These calculated values have been blurred a little, so none is exact.

Question: For P on Si's site next to a vacancy of N in β-Si3N4 (P63/m) (remark: P_Si–v_N can rearrange into a lower defect), what is the metastable transition level above valence band (-2/-3) in approximate HSE06? Answer: about 4.16 eV.
The table lists the approximate r²SCAN metastable transition level above valence band (+5/+4) for N on O's site next to S on O's site in monoclinic HfO2 (P21/c) (remark: N_O–S_O(+5) may not be converged; a level of N_O–S_O may be missing) as about 0.8 eV.
When Hf$_{Al}$–Hf$_{Al}$ in rhombohedral LAO (No. 167) is treated with approximate r²SCAN, the metastable transition level above valence band (+2/+1) is 4.73 eV.
For reference, the approximate HSE06 metastable transition level above valence band (-2/-3) for Va$_{Zr}$–H$_{i}$ in monoclinic zirconium dioxide is about 1.38 eV.
The short answer is that the approximate HSE06 metastable transition level above valence band (-2/-3) for Mg on Hf's site next to Sr on Hf's site in HfZrO4 (Pc, an ordered alloy) (remark: the host may rearrange around Mg_Hf–Sr_Hf(-2)) is 2.6 eV.
